Output of a DFT surrogate for materials that may not exist (not first-principles results).

Calculations on a-(WO3)0.864(P2O5)0.085(Al2O3)0.051 with ML-r²SCAN+rVV10 (remark: a learned potential made the glass) yield a density ρ of 4.8 g/cm^3.

With ML-r2SCAN, we obtain for Ga68Hf16Ni8Si8 metallic glass (at.%) (remark: a learned potential made the glass) a density ρ of 8.1 g/cm^3.

With ML-r²SCAN+rVV10, we obtain for amorphous Zn47Mg37Hf16 oxide (remark: a learned potential made the glass) a density ρ of 5.6 g/cm^3.

Calculations on a-(La2O3)0.444(Al2O3)0.265(HfO2)0.291 with ML-r²SCAN+rVV10 (remark: a learned potential made the glass) yield a density ρ of 6.0 g/cm^3.

Calculations on a-As17Sb11Se72 (at.%) with ML-r²SCAN+rVV10 (remark: a learned potential made the glass) yield a density ρ of 4.6 g/cm^3.

With ML-r²SCAN+rVV10, we obtain for a-Hf0.86Si0.14O0.839N0.774 (remark: a learned potential made the glass) a density ρ of 9.2 g/cm^3.

With ML-r²SCAN+rVV10, we obtain for a-(SnO2)0.73(TeO2)0.21(ZnO)0.06 (remark: a learned potential made the glass) a density ρ of 6.2 g/cm^3.

With ML-r²SCAN+rVV10, we obtain for amorphous Y50Hf43Bi7 oxide (remark: a learned potential made the glass) a density ρ of 7.4 g/cm^3.

With ML-r²SCAN+rVV10, we obtain for a-Ge40P18Te9Se33 (at.%) (remark: a learned potential made the glass) a density ρ of 4.5 g/cm^3.

Calculations on a-Zr0.7Ti0.3O0.615N0.923 with ML-r²SCAN+rVV10 (remark: a learned potential made the glass) yield a density ρ of 5.3 g/cm^3.

With ML-r²SCAN+rVV10, we obtain for a-Ge35Sb12Te38Se15 (at.%) (remark: a learned potential made the glass) a density ρ of 5.4 g/cm^3.

With ML-r²SCAN+rVV10, we obtain for a-Ge20As8Se72 (at.%) (remark: a learned potential made the glass) a density ρ of 4.2 g/cm^3.